Predictions of a model fitted to DFT for possibly hypothetical materials:

We ran ML-DFT (r2SCAN) on orthorhombic manganese monosilicide (MnSi) (Pnma) and found that its ħω of the lowest plasmon is 20.6 eV.

When hexagonal La<sub>5</sub>CuSn<sub>3</sub> (P6<sub>3</sub>/mcm) is calculated with ML-DFT (r2SCAN), the ħω of the lowest plasmon is 12.2 eV.

When tetragonal Y<sub>2</sub>Ir<sub>5</sub>GaB<sub>2</sub> (P4/mbm) is calculated with ML-DFT (r2SCAN), the ħω of the lowest plasmon is 17.2 eV.

We ran ML-DFT (r2SCAN) on tetragonal Zn<sub>5</sub>Cu<sub>3</sub> (P4/mmm) and found that its ħω of the lowest plasmon is 12.6 eV.